compound & symmetry & case & theory & remark & result \\
\hline
monolayer GaS/TiSe2 & - & - & ML-r2SCAN+rVV10 & - & work per unit area to rigidly separate the interface 0.25 J m⁻² \\
Ca2 Ga2 S5 & Ima2 & interchange of one Ca atom and one Ga atom, charge: 0 & ML-DFT (r2SCAN) & - & formation energy of a close antisite pair 1.92 eV \\
Ta0.7Sc0.3O2.2/Ge stack & - & - & ML-r2SCAN with hybrid band edges & a learned potential made the glass; this method failed a lab check & conduction-band offset ΔE_c (Ta0.7Sc0.3O2.2 minus Ge) 1.96 eV \\
amorphous Ge36As19S27Te18 & - & - & ML-DFT (r2SCAN) & a learned potential made the glass & static relative permittivity 16.6 \\